Estimated by a model fitted to DFT

monoclinic ZrO2 [P21/c], La on Zr's site next to interstitial Be | ML-estimated hybrid DFT (HSE06) (remark: shallow levels aren't counted) | transition level above valence band (+1/-1): 4.43 eV
BN [F-43m], B-site C next to B-site Si | ML-predicted hybrid DFT (HSE06) | binding energy (positive if they attract) (between neutral defects): 2.17 eV
wurtzite AlN, Al-site Zr next to the Na interstitial | ML-estimated hybrid DFT (HSE06) | binding energy (positive if they attract) (Zr_Al(-1) + Na_i(+1) → Zr_Al–Na_i(0)): 1.17 eV
ordered Hf0.5Zr0.5O2 [Pc], Hf-site In next to the Hf self-interstitial, an ordered alloy | ML-hybrid DFT (HSE06) | binding energy (positive if they attract) (In_Hf(-1) + Hf_i(-2) + e⁻ → In_Hf–Hf_i(-4)): 0.41 eV
InGaZnO4 [P2/m], As on Ga's site next to Sn on Ga's site, an ordered alloy | ML-estimated hybrid DFT (HSE06) | binding energy (positive if they attract) (Fermi level at the conduction band's bottom): 0.09 eV
4H-SiC, C-site P next to C-site Pd | ML-predicted hybrid DFT (HSE06) (remark: shallow levels aren't counted) | transition level above valence band (+2/+1): 0.89 eV
zinc-blende ZnS [F-43m], Cd on Zn's site next to Ti on Zn's site | surrogate hybrid DFT (HSE06) (remark: shallow levels aren't counted) | transition level above valence band (+1/0): 2.12 eV
wurtzite GaN, Ga-site In next to the K interstitial | ML-predicted hybrid DFT (HSE06) | binding energy (positive if they attract) (Fermi level at the valence band's top): 0.08 eV
monoclinic HfO2 [P21/c], Y on Hf's site next to interstitial vanadium (V, which isn't a vacancy) | surrogate hybrid DFT (HSE06) (remark: shallow levels aren't counted) | transition level above valence band (0/-1): 4.24 eV
cubic Y2O3 [Ia-3], O-site F next to Y-site Nb | ML-hybrid DFT (HSE06) (remark: shallow levels aren't counted) | transition level above valence band (+1/-1): 5.01 eV
diamond cubic Si, substitutional B next to substitutional K | surrogate hybrid DFT (HSE06) | binding energy (positive if they attract) (B_Si(-1) + K_Si(-1) → B_Si–K_Si(-2)): 0.54 eV
α-quartz SiO2 [P3_221], O-site N next to Si-site Nb | ML-hybrid DFT (HSE06) | binding energy (positive if they attract) (between neutral defects): 3.11 eV
beta-Ga2O3 [C2/m], Ga-site B next to Ga-site Zn | ML-estimated hybrid DFT (HSE06) | binding energy (positive if they attract) (B_Ga(0) + Zn_Ga(0) → B_Ga–Zn_Ga(0)): 0.44 eV
hexagonal La2O3 [P-3m1], Cl on O's site next to Lu on La's site | surrogate hybrid DFT (HSE06) (remark: shallow levels aren't counted) | transition level above valence band (+3/+1): 0.59 eV
θ-Al2O3 [C2/m], Cl on O's site next to F on O's site | estimated hybrid DFT (HSE06) (remark: shallow levels aren't counted) | transition level below conduction band (+2/0): 1.33 eV
zinc-blende GaAs, As-site F next to Ga-site Mo | ML-predicted hybrid DFT (HSE06) (remark: shallow levels aren't counted) | transition level above valence band (+1/0): 0.82 eV
BeO [P63mc], Fe migration by the interstitial mechanism, wurtzite, charge +2 | ML-estimated hybrid DFT (HSE06) | migration barrier: 1.5 eV
MgO [Fm-3m], Mg-site As next to Mg-site Sn | estimated hybrid DFT (HSE06) (remark: shallow levels aren't counted) | transition level below conduction band (-1/-2): 0.19 eV
cubic diamond (C), Co interstitial next to the Na interstitial | ML-predicted hybrid DFT (HSE06) | binding energy (positive if they attract) (Co_i(0) + Na_i(+1) → Co_i–Na_i(+1)): 0.55 eV
zinc-blende AlAs, Be hopping between interstitial positions, neutral | estimated DFT (r2SCAN) | migration barrier: 0.65 eV
rutile GeO2 [P42/mnm], C on Ge's site next to C on Ge's site | ML-hybrid DFT (HSE06) | binding energy (positive if they attract) (C_Ge(0) + C_Ge(0) + 2 e⁻ → C_Ge–C_Ge(-2)): 0.75 eV